Machine-learning estimates, not calculations

With surrogate r2SCAN+rVV10, we obtain for the CuI(111)A (F-43m)/SrCaSi(001) (Pnma) interface a separation work of 0.7 J m⁻². With surrogate r2SCAN+rVV10, we obtain for the MgAl$_{2}$Se$_{4}$(0001) (R-3m)/SiSe$_{2}$(100) (Ibam) interface a separation work of 0.2 J m⁻². Calculations on P63/mcm Nb5N6(0001) on Fd-3m LaMg2(100) with surrogate r2SCAN+rVV10 yield a separation work of 2.8 J m⁻². With surrogate r2SCAN+rVV10, we obtain for P-3m1 Ta2C(0001) on F-43m GaN(111)A (remark: this method failed a lab check: work of separation) a separation work of 5.3 J m⁻². Calculations on the W(100) (Im-3m)/ScGe(010) (Cmcm) interface with surrogate r2SCAN+rVV10 yield a separation work of 3.3 J m⁻². Calculations on the BaTiO$_{3}$(100) (Amm2)/SiS$_{2}$(110) (Ibam) interface with surrogate r2SCAN+rVV10 yield a separation work of 0.4 J m⁻². With surrogate r2SCAN+rVV10, we obtain for the TiSb$_{2}$(101) (I4/mcm)/Ta$_{2}$Se(001) (P4/nmm) interface a separation work of 0.5 J m⁻². Calculations on the Be$_{2}$C(111) (Fm-3m)/MgTiO$_{3}$(0001) (R-3) interface with surrogate r2SCAN+rVV10 yield a separation work of 2 J m⁻². Calculations on the ZnTe(110) (F-43m)/ScNbO$_{4}$(110) (P2/c) interface with surrogate r2SCAN+rVV10 yield a separation work of 0.4 J m⁻². Calculations on the Nb$_{3}$S$_{4}$(11-20) (P6$_{3}$/m)/CrO$_{2}$(110) (P4$_{2}$/mnm) interface with surrogate r2SCAN+rVV10 yield a separation work of 0.9 J m⁻². With surrogate r2SCAN+rVV10, we obtain for Zr(0001) on Bi2O3(010) (bismite structure) (remark: this method failed a lab check: a work of adhesion's change between two substrates) an ideal work of separation (W$_{sep}$) of 3.6 J m⁻². Calculations on P6222 NbGe2(10-10) on I4/mmm In(101) with surrogate r2SCAN+rVV10 yield a separation work of 1.8 J m⁻². Calculations on a Cd(0001)/B-terminated MoB$_{2}$(0001) stack with surrogate r2SCAN+rVV10 (remark: this method has passed no lab check, and failed one on pairs that react) yield an ideal work of separation (W$_{sep}$) of 1.4 J m⁻². With surrogate r2SCAN+rVV10, we obtain for the Nb$_{2}$AlC(0001) (P6$_{3}$/mmc)/Nb$_{2}$GaC(0001) (P6$_{3}$/mmc) interface a separation work of 5.8 J m⁻². Calculations on the KBrO$_{3}$(11-20) (R3m)/NaNO$_{3}$(10-14) (R-3c) interface with surrogate r2SCAN+rVV10 yield a separation work of 0.4 J m⁻². With surrogate r2SCAN+rVV10, we obtain for the In(001) (I4/mmm)/BaTiO$_{3}$(010) (Amm2) interface (remark: this method failed a lab check: work of separation) a separation work of 0.6 J m⁻². With surrogate r2SCAN+rVV10, we obtain for P4/mmm BaNb7O9(001) on R-3m PdCoO2(01-15) a separation work of 2 J m⁻². With surrogate r2SCAN+rVV10, we obtain for the Sn(110) (I4$_{1}$/amd)/Pd$_{2}$Si(10-10) (P-62m) interface a separation work of 2.2 J m⁻². Calculations on the CuAl(001) (C2/m)/SrGa$_{4}$(112) (I4/mmm) interface with surrogate r2SCAN+rVV10 yield a separation work of 2.1 J m⁻². Calculations on 4H SiC(0001)A on P63/m Ba4Ta2O9(0001) with surrogate r2SCAN+rVV10 yield a separation work of 0.9 J m⁻². With surrogate r2SCAN+rVV10, we obtain for the HoHg(111) (Pm-3m)/SrCl$_{2}$(111) (Fm-3m) interface (remark: this method failed a lab check: work of separation) a separation work of 0.7 J m⁻². Calculations on the NiB(010) (Cmcm)/HfPdSn(100) (F-43m) interface with surrogate r2SCAN+rVV10 (remark: this method failed a lab check: work of separation) yield a separation work of 2.5 J m⁻². Calculations on P63/mmc NiSb(10-10) on Fm-3m YP(100) with surrogate r2SCAN+rVV10 yield a separation work of 0.8 J m⁻². Calculations on the Co(0001) (P6$_{3}$/mmc)/Ca$_{3}$VN$_{3}$(001) (Cmcm) interface with surrogate r2SCAN+rVV10 (remark: this method failed a lab check: work of separation) yield a separation work of 1.9 J m⁻².